Machine-learning estimates.

the NbIr/Si(111) interface, with P segregation was studied in ML-r2SCAN with HSE06 band edges (remark: this method failed a lab check), where its electron injection barrier equals 0.47 eV.

Within ML-r2SCAN with HSE06 band edges, the Er/β-Ga₂O₃(001) interface (remark: this method failed a lab check; 4f levels left out) is found to have an electron injection barrier of -0.05 eV.

RhAs on CdS(10-10) was studied in ML-r2SCAN with HSE06 band edges (remark: this method failed a lab check), where its electron injection barrier equals 0.43 eV.

Within ML-r2SCAN with HSE06 band edges, Be2Fe on diamond(111) (remark: this method failed a lab check) is found to have an electron injection barrier of 4.28 eV.